Neural-network predictions for possibly hypothetical materials (not simulated directly):

β-SiB3, P_Si center, under the most favorable growth conditions for the defect by ML-r2SCAN with HSE06 band edges (remark: further charges may be stable) => formation energy (charge 0, Fermi level at VBM) 1.60 eV
PtS2 (R-3m), Cl_S center, under the most favorable growth conditions for the defect by ML-r2SCAN+rVV10 with HSE06 band edges (remark: further charges may be stable) => formation energy (charge 0, Fermi level at VBM) 1.44 eV
Sn2ZnO5 (Cmcm), Al_Zn center, under the most favorable growth conditions for the defect by ML-r2SCAN with HSE06 band edges (remark: further charges may be stable) => formation energy (charge 0, Fermi level at VBM) 0.44 eV
ZrGeTe4 (Cmc21), F_Te center, under the most favorable growth conditions for the defect by ML-r2SCAN+rVV10 with HSE06 band edges (remark: further charges may be stable) => formation energy (charge 0, Fermi level at VBM) 1.71 eV